Estimates, from a fitted model

Columns: ML-estimated energy gap [eV]; ML-estimated Debye temperature Θ_D [K]
Bi$_{2}$W$_{3}$O$_{12}$, 3.02, 294
NiO$_{0.92}$Te$_{0.08}$, 2.77, 518
NaPrBeZn4Te7, 1.61, 195
LiTa$_{3}$Si$_{2}$O$_{12}$, 4.75, 466
Lu$_{0.94}$Ho$_{0.06}$VO$_{4}$, 3.76, 408
Rb4Si(PSe3)4, 2.22, 144
NbSe$_{2}$Cl$_{6}$, 1.99, 155
Yb$_{0.9}$Eu$_{0.1}$VO$_{4}$, 3.74, 417
Cu$_{0.9}$Ag$_{0.1}$SbSe$_{2}$ (Pnma), 1.02, 209
CsAlGeS$_{0.75}$Se$_{3.25}$, 2.69, 174
Nd$_{6}$Ge$_{6}$Bi$_{4}$Te$_{6}$Se$_{21}$, 0.85, 187
BaPr2SSe3, 2.31, 225
Sr$_{2}$Co$_{2}$O$_{7}$, 0.79, 370
Mg$_{5}$Cd$_{8}$Bi$_{6}$S$_{22}$, 1.78, 234
NdCrTe3, 0.11, 212
MnCO2, 4.29, 418
NaTbSe$_{2}$, 2.96, 245
Li$_{2}$CeTeO$_{6}$, 2.96, 459
BiCuS$_{0.38}$Se$_{0.62}$O, 0.89, 258
Hf$_{7}$MoS$_{16}$, 1.52, 236
KCrRh2Se5, 0.51, 218
LaCd$_{3}$N$_{3}$, 1.02, 319
Sr2ZnBa2(SO)2, 3.17, 259
Ga$_{2}$Hg$_{4}$Te$_{2}$S$_{5}$, 1.58, 171